Machine-learning estimates (not calculations).

Task: estimate the ML-DFT-r2SCAN result for a-Mg-Si-Y-O (cation ratio Mg:Si:Y = 48:40:12) (remark: a learned potential made the glass).
Answer: predicted Eg (with band tails) 4.34 eV

Task: estimate the ML-DFT-r2SCAN result for ruthenium in titanium at 750 K.
Answer: Gibbs energy of GB segregation -0.53 eV

Task: estimate the ML-HSE06 with spin–orbit coupling result for the HgMgTe (Hg fraction 0.5)/Hg0.125Cd0.875S0.125Te0.875 heterojunction, strained to CdTe (001) (remark: this method failed a lab check).
Answer: valence band offset Ev(first layer) − Ev(second layer) -0.08 eV

Task: estimate the ML-r²SCAN+rVV10 result for two-layer Cr3Se4 (remark: this method failed a lab check).
Answer: work of separation W_sep 0.368 J/m2

Task: estimate the ML model of a dielectric-dependent hybrid with spin–orbit coupling result for the YAl0.5Sc0.5O3/KTa0.75Nb0.25O3 heterojunction, strained to SrTiO3 (001) (remark: this method failed a lab check).
Answer: conduction band offset Ec(second layer) − Ec(first layer) -3.29 eV

Q: What does ML-DFT-r2SCAN give for a (11-22)-oriented surface of Sc3AsO6 [P-3m1] (from the bulk band edges)?
A: The E_vac − E_VBM is 5.29 eV.

Task: estimate the ML-r²SCAN+rVV10 with HSE06 band edges result for Fm-3m aluminum(110) on I4/mmm barium orthostannate (001) (remark: this method failed a lab check).
Answer: Schottky barrier height for electrons 0.41 eV

Q: What does ML-r²SCAN with HSE06 band edges give for a missing Ti atom in La2SrTiO6 [P21/c] (in the growth limit that most favours this defect) (remark: further charges may be stable)?
A: The defect formation energy with EF halfway between the VBM and CBM is 2.13 eV.

Task: estimate the ML-r²SCAN+rVV10 result for Fr3NaPt2BiSb3 [Pm].
Answer: bulk modulus B 20.0 GPa

Task: estimate the ML-r²SCAN+rVV10 result for Na6U3In3Te10 [C2/m].
Answer: modulus of rigidity 16.3 GPa

Task: estimate the ML-r²SCAN+rVV10 result for Fm-3m lead telluride (100) covered by F-43m zinc selenide (110) (remark: this method failed a lab check).
Answer: W_sep 0.29 J/m2

Task: estimate the ML-r²SCAN+rVV10 result for CsCu3PuSe4 [I-42m].
Answer: bulk modulus B 38.9 GPa